Estimates from a network trained on simulations (not simulated directly)

| formula | theory | remark | Vth shift [V] |
|---|---|---|---|
| amorphous SiO2/HfO2 with a mixed-oxide dipole layer (75% Ra, 25% Li) | ML-DFT-r2SCAN | a learned potential made the glass; this method failed a lab check; the HfO2 is largely crystalline | -1.177 |